Machine-learning estimates for known or invented materials (not simulated directly):

Calculations on P63/mmc Nb2AlC(0001) on Fddd Sc2Se3(111) with ML-r2SCAN+rVV10 with HSE06 band edges (remark: this method failed a lab check) yield an Ec − EF at the interface of 0.2 eV.
With ML-r2SCAN+rVV10 with HSE06 band edges, we obtain for the Ta5B6(010) (Cmmm)/Bi2Se3(0001) (R-3m) contact (remark: this method failed a lab check) an Ec − EF at the interface of -0.7 eV.
Calculations on the Cu(110) (Fm-3m)/NiO(100) (Fm-3m) contact with ML-r2SCAN+rVV10 with HSE06 band edges (remark: this method failed a lab check) yield an Ec − EF at the interface of 2.4 eV.
Calculations on Fm-3m Al(100) on P-3m1 SnSe2(0001) with ML-r2SCAN+rVV10 with HSE06 band edges (remark: this method failed a lab check) yield an Ec − EF at the interface of 0.3 eV.
Calculations on Cmcm SrSn(010) on I-42m Cu2ZnGeSe4(001) with ML-r2SCAN+rVV10 with HSE06 band edges (remark: this method failed a lab check) yield an Ec − EF at the interface of 0.1 eV.
With ML-r2SCAN+rVV10 with HSE06 band edges, we obtain for P63/mmc Ti2AlN(10-10) on Amm2 La4O4Se3(100) (remark: this method failed a lab check) an Ec − EF at the interface of 0.4 eV.
With ML-r2SCAN+rVV10 with HSE06 band edges, we obtain for the Ti5Si3(10-10) (P63/mcm)/SrNiF6(11-20) (R-3m) contact (remark: this method failed a lab check) an Ec − EF at the interface of 0.5 eV.
With ML-r2SCAN+rVV10 with HSE06 band edges, we obtain for Im-3m Ta(111) on P-3m1 TiS2(0001) (remark: this method failed a lab check) an Ec − EF at the interface of 0.2 eV.
With ML-r2SCAN+rVV10 with HSE06 band edges, we obtain for the Au(110) (Fm-3m)/Y2S3(10-1) (P21/m) contact (remark: this method failed a lab check) an Ec − EF at the interface of 0.8 eV.
Calculations on the NdMg2(110) (Fd-3m)/LiZnP(110) (F-43m) contact with ML-r2SCAN+rVV10 with HSE06 band edges (remark: this method failed a lab check; 4f levels left out) yield an Ec − EF at the interface of 0.8 eV.
Calculations on Fddd TiGe2(111) on Cmcm AgCuS(010) with ML-r2SCAN+rVV10 with HSE06 band edges (remark: this method failed a lab check) yield an Ec − EF at the interface of 0.6 eV.
With ML-r2SCAN+rVV10 with HSE06 band edges, we obtain for the PdCoO2(0001) (R-3m)/Si(111) (Fd-3m) contact (remark: this method failed a lab check) an Ec − EF at the interface of 0.5 eV.